These calculated values have been blurred a little, so none is exact.

The approximate r2SCAN+rVV10 prediction for the W_sep of a cubic SiC2N4 (111)/rhombohedral MgB9N (0001) stack is 1.1 J/m2.
The entry for the B_Ga–S_As pair in ZB gallium arsenide records the approximate HSE E_bind (neutral defects, positive = bound) as -0.2 eV.
Estimated (0/1+) defect level above the top of the valence band for the O_C–N_i pair in 4H-silicon carbide (remark: O_C–N_i(+1) can rearrange into a lower defect; O_C–N_i(0) can rearrange into a lower defect; O_C–N_i can rearrange into a lower defect) (approximate r²SCAN): 1.7 eV.
The predicted (2-/0) defect level above the top of the valence band for Ga on Si's site next to interstitial H in alpha-quartz SiO2 (P3221), using approximate PBE0, is 6.81 eV.
For diffusion of the Ru_Ta-v_Ta complex in bcc tantalum (No. 229), approximate r²SCAN gives the dopant–vacancy binding energy (positive for a bound pair) as 0.2 eV.
Within approximate r2SCAN+rVV10 with HSE06 band edges, the electron injection barrier for Ag (111) in contact with AlF3 (11−20) comes to 1.61 eV.
Next is a hexagonal LaZn5 (10-10)/tetragonal Cu2CdSnS4 (001) stack (remark: this method failed a lab check: work of separation), where approximate r2SCAN+rVV10 puts the W_sep at about 1.6 J/m2.
In this work, the W_sep for a trigonal Ge2Sb2Te5 (0001)/trigonal BaMg2Sb2 (0001) stack at the approximate r2SCAN+rVV10 level is 0.6 J/m2.
The approximate HSE06 + SOC functional places the E_seg (bulk → site) for sample 4 of Si0.5Ge0.5 contacted by amorphous Ti0.33(Si,Ge)0.67 with the Si atom at site 1 of plane 5 (adjacent to 1 Ge and 3 Si) replaced by Sb at about -0.3 eV.
